Surrogate-model predictions

Compound & Case & Theory & Diffusion barrier [eV] \\
\hline
4H-SiC & Nb on interstitial sites carrying total charge +2 & estimated r2SCAN & 2.81 \\